# Properties predicted by machine learning for materials that may not exist (not simulated directly)

We ran ML-PBEsol+U on K2Ba3Pu2HfO11 (space group C2, No. 5) and found that its high-frequency relative permittivity is 4.70.
We ran ML-r2SCAN+rVV10 with HSE06 band edges on an In4Se3 (010)/SrSiO3 (100) stack, coincidence cell 2 and found that its VBM of In4Se3 relative to SrSiO3 is 3.49 eV.
When the Ta-Al-Ni-Mo compound Ta4Al2NiMo2 (space group Pmm2, No. 25) is calculated with ML-r2SCAN, the unscreened plasma frequency is 3.11 eV.
When GaAs0.25P0.75/In0.25Al0.75P on GaAs(001) is calculated with ML-HSE06 with spin–orbit coupling (remark: this method failed a lab check), the CBM of In0.25Al0.75P relative to GaAs0.25P0.75 is -0.22 eV.